ML-r2SCAN gives RbNaZr18N24 in I4/mmm a compression modulus of 95 GPa.
ML-r2SCAN gives Au2Hf3Te4 in C2/m a compression modulus of 56 GPa.
ML-PBEsol predicts that CuGa7Ca3Sr4 in P4/mmm has a compression modulus of 38 GPa.
ML-r2SCAN gives SnMnIr2 in Fm-3m a compression modulus of 221 GPa.